{"compound": "amorphous SiO2/HfO2 gate stack with 75% Ca–25% Lu oxide dipole layer", "method": "ML-r2SCAN meta-GGA", "remark": "a learned potential made the glass; this method failed a lab check; the HfO2 is largely crystalline", "threshold shift [V]": -0.737}